Compound  Space group  Method  Static ε_r
Mn2CuH2O8  R3c  ML-r²SCAN+U, with HSE06's ε∞  13.2
Ba20Ce4Zr7RhO45  P-1  ML-r²SCAN  34.6
RaLuAgS3  C2/m  ML-HSEsol  15.6
BeCoTeO6  P-4  ML-r²SCAN+U and HSE06  10.1
Ca2VN3  Cmc21  ML-r²SCAN  13.5
Na4TiNi4O8  C2/m  ML-PBEsol+U  14.5
KTbS2  R-3m  ML-r²SCAN and r²SCAN+rVV10  11.1
Sr6PtTi5O18  P-3  ML-r²SCAN  102
CdInAsS  R3m  ML-r²SCAN and r²SCAN+rVV10  12.0
Na2PdH6  Fm-3m  ML-r²SCAN  7.0
Cs6Sc8O15  C2/m  ML-r²SCAN  14.4
Mg2BeSe3  P1  ML-r²SCANh  7.2
Sr2NCl  R-3m  ML-r²SCAN and r²SCAN+rVV10  13.1
Cd4InSi2S9  P-1  ML-r²SCAN  11.7
Mg7Sc17V7CuO47  C2  ML-r²SCAN+U and HSE06  17.7
ordered PbSe0.5S0.5  R-3m  ML-r²SCAN  190